Estimates for ideal, clean interfaces

| compound | theory | remark | work of separation [J/m²] |
|---|---|---|---|
| half-Heusler ZrCoBi(100) with an antifluorite Rh2P(100) overlayer | ML-predicted r2SCAN+rVV10 | this method failed a lab check: work of separation | 3.67 |
| L12 Ni3Si(110) with a body-centered cubic K(110) overlayer | ML-predicted r2SCAN+rVV10 | - | 1.24 |
| cubic YH2(111) with a hexagonal AuSn(10-10) overlayer | ML-predicted r2SCAN+rVV10 | - | 1.34 |
| monoclinic Ga4GeO8(001) with a cubic Xe(100) overlayer | ML-predicted r2SCAN+rVV10 | - | 0.23 |